Q: What does ML-DFT-r2SCAN give for the PdSn/Ge(100) interface?
A: The interface energy is 0.8 J/m2.

Q: What does ML-DFT-r2SCAN give for the Pt/SiGe(110) interface?
A: The interface energy is -3.6 J/m2.

Q: What does ML-DFT-r2SCAN give for the Er/ZnTe(001) interface?
A: The interface energy is -1.9 J/m2.

Q: What does ML-DFT-r2SCAN give for the Ni/Ga2AsSb(110) interface?
A: The interface energy is 0.6 J/m2.

Q: What does ML-DFT-r2SCAN give for MgCu2 on Ge(110)?
A: The interface energy is 0.6 J/m2.

Q: What does ML-DFT-r2SCAN give for the NiB/H-terminated diamond(100) interface?
A: The interface energy is 2.0 J/m2.

Task: estimate the ML-DFT-r2SCAN result for the Pd2B/InGaP2(110) interface.
Answer: interface energy 0.4 J/m2

Task: estimate the ML-DFT-r2SCAN result for the Hf3Ge2/CdTe(110) interface.
Answer: interface energy 0.8 J/m2

Q: What does ML-DFT-r2SCAN give for Ti2Pd3 on InAs(001)?
A: The interface energy is 0.3 J/m2.

Q: What does ML-DFT-r2SCAN give for the ScB12/GaAs(100) interface?
A: The interface energy is 1.6 J/m2.

Q: What does ML-DFT-r2SCAN give for the ScCu2Ga/AlN(0001) interface?
A: The interface energy is 1.3 J/m2.

Task: estimate the ML-DFT-r2SCAN result for the ErSb/GaAs(100) interface.
Answer: interface energy 0.3 J/m2

Q: What does ML-DFT-r2SCAN give for the Os/O-terminated diamond(100) interface?
A: The interface energy is 1.3 J/m2.

Q: What does ML-DFT-r2SCAN give for the Ti5Ge3/O-terminated diamond(110) interface?
A: The interface energy is -3.9 J/m2.

Q: What does ML-DFT-r2SCAN give for the TaNi2Ga/ZnO(0001) interface?
A: The interface energy is 0.0 J/m2.

Task: estimate the ML-DFT-r2SCAN result for the VNi2/ZnSe(001) interface.
Answer: interface energy 1.3 J/m2